A fitted model's guesses for materials that may not exist (not simulated directly)

- Sr$_{2}$Sb$_{2}$O$_{5}$(100) surface in P-1, no. 2, from the bulk band edges: ML-r2SCAN electron affinity 2.07 eV
- BaCaAs$_{2}$O$_{7}$(001) surface in Pnma, no. 62, from the bulk band edges: ML-HSE06 electron affinity 2.16 eV
- Cs4CaMg3H12 in P21, (10-1) surface, from the bulk band edges: ML-HSE06 electron affinity 0.58 eV
- Ba$_{2}$Pd$_{2}$OSe$_{2}$F$_{2}$(103) surface in I4/mmm, no. 139, from the bulk band edges: ML-r2SCAN electron affinity 3.67 eV